* La3CuSnS7 in P63: ML-r2SCAN+rVV10 average electron effective mass 1.27 m₀
* BeGa2Te4 in I-42m: ML-r2SCAN+rVV10 average electron effective mass 0.272 m₀
* ZrCo₂RbCl₈ in Cmc2₁: ML-r2SCAN+rVV10 average electron effective mass 23.6 m₀
* AgTcH2I8 in P-1: ML-r2SCAN+rVV10 average electron effective mass 1.26 m₀
* RbCsSb₂O₄ in C2: ML-r2SCAN meta-GGA average electron effective mass 1.01 m₀
* Na2SeO4 in C2/c: ML-r2SCAN+rVV10 average electron effective mass 0.59 m₀
* MgP3Te in P21: ML-r2SCAN+rVV10 average electron effective mass 0.59 m₀
* C₂₆H₁₆N₈O₂ in P1̄: ML-r2SCAN+rVV10 average electron effective mass 5.6 m₀
* Th₂BaN₃F in Pnma: ML-r2SCAN+rVV10 average electron effective mass 0.85 m₀
* SrSc2O4 in Pnma: ML-r2SCAN meta-GGA average electron effective mass 0.93 m₀
* VNiAg₂S₄ in P4̄2m: ML-r2SCAN meta-GGA average electron effective mass 7.1 m₀
* CoSc₄GdLa₂O₁₂ in R3̄: ML-r2SCAN+U average electron effective mass 6.5 m₀
* TiGeRuO6 in P21/c: ML-r2SCAN meta-GGA average electron effective mass 3.6 m₀
* GaK₃O₃ in C2/m: ML-r2SCAN+rVV10 average electron effective mass 0.43 m₀
* Sn₂Zn₆Zr₂TeP₈Se in Cm: ML-r2SCAN+rVV10 average electron effective mass 0.57 m₀
* Ag₃SbP₇ in P2₁/m: ML-r2SCAN meta-GGA average electron effective mass 0.46 m₀
* W₆SnS₁₁O₃ in Pbam: ML-r2SCAN+rVV10 average electron effective mass 0.91 m₀
* K2RbNa3Ga6Cl24 in R-3: ML-r2SCAN+rVV10 average electron effective mass 0.57 m₀
* CdNa₂TeS in Ima2: ML-r2SCAN meta-GGA average electron effective mass 0.228 m₀
* PuY₃K₃S₈ in R3̄m: ML-r2SCAN+rVV10 average electron effective mass 8.3 m₀
* Sn₂NaLiCl₆ in R3: ML-r2SCAN+rVV10 average electron effective mass 1.37 m₀
* Sr₂AsBr in Pmma: ML-r2SCAN+rVV10 average electron effective mass 0.41 m₀
* LiAcOCl2 in P4/nmm: ML-r2SCAN+rVV10 average electron effective mass 0.64 m₀
* CuP₂O₆ (copper(II) metaphosphate) in Immm: ML-r2SCAN meta-GGA average electron effective mass 17.1 m₀